Machine-learning estimates (not simulated directly)

We ran ML-r²SCAN on the (10-10) surface of Ni3Te2 in R32 and found that its E<sub>ads</sub>(H) from r2SCAN is -0.15 eV.

We ran ML-r²SCAN on the (001) surface of Ni3Pt4Fe in I4/mmm and found that its E<sub>vac</sub> − E<sub>F</sub> is 4.68 eV.

When CBrO3 in Pnma is calculated with ML-HSE06, the high-frequency dielectric constant is 2.99.

When C16H12CdN6O4 in C2/c is calculated with ML-r2SCAN+rVV10, the predicted band gap E<sub>g</sub> is 3.04 eV.

When the silver tantalum telluride AgTa<sub>2</sub>Te<sub>4</sub> in #44 is calculated with ML-r²SCAN, the G is 25.7 GPa.

We ran ML-r²SCAN on Se<sub>5</sub>Pd<sub>4</sub>Ga in #123 and found that its formation energy from the elements is -0.38 eV per atom.

We ran ML-r2SCAN+rVV10 on a Cu<sub>3</sub>Au(111) contact to 1L MoSSe (S side down) and found that its W<sub>ad</sub> (unrelaxed) is 0.85 J/m2.

We ran ML-r²SCAN on a neutral O vacancy in ThTiGe4O12 in P21/c (O-rich) and found that its formation enthalpy is 3.73 eV.

We ran an ML model of a dielectric-dependent hybrid+SOC on β-Al0.75In0.25GaO3/β-Al1.5In0.5O3 on β-Ga2O3(010) (remark: this method failed a lab check) and found that its valence band discontinuity ΔE<sub>v</sub> (positive if higher in the first layer) is 0.25 eV.

When Mg<sub>2</sub>Cu(AlO<sub>3</sub>)<sub>2</sub> in #12 is calculated with ML-r²SCAN (remark: without LO-TO splitting), the highest optical phonon frequency at Γ is 698 cm⁻¹.

When a Br<sub>i</sub> center in RbTaOBr<sub>4</sub> in #5 is calculated with ML-r2SCAN with HSE06 band edges (remark: further charges may be stable), the (+1/0) donor level above the valence band is 1.71 eV.

When the calcium zirconium oxide CaZrO<sub>3</sub> in #161 is calculated with ML-HSE06, the high-frequency dielectric constant is 3.88.

When Ba<sub>2</sub>Zn<sub>7</sub>(AsO<sub>4</sub>)<sub>6</sub> in #2 is calculated with ML-r²SCAN, the hole effective mass m<sub>h</sub>* is 11.2 m0.

We ran ML-r2SCAN+rVV10 on amorphous Ge6Se59Te35 (remark: a learned potential made the glass) and found that its material density is 4.87 g/cc.

When the chromium yttrium oxide CrYO<sub>3</sub> in #14 is calculated with ML-r2SCAN+U and HSE06, the low-frequency dielectric constant is 16.6.

When YIn(AsO<sub>4</sub>)<sub>2</sub> in #11 is calculated with ML-DD-r2SCANH with spin-orbit coupling, the predicted band gap E<sub>g</sub> is 6.25 eV.